Estimates, from a fitted model

For each compound: ML-estimated thermal conductivity κ [W/(m K)]; ML-estimated bulk modulus [GPa]
Mg0.97Cd0.03O 19, 160
K3Rb6Al2Sb5 0.61, 16.1
Rb2Ba3Pr8Se6S10 1.0, 48.0
OPrSbSe2 1.4, 59
Dy(GaO2)3 5.9, 164
Mo4Br2O15 1.9, 32.8
Rb3Li6Ce3As7 1.9, 33.1
PdBr3 1.7, 17.2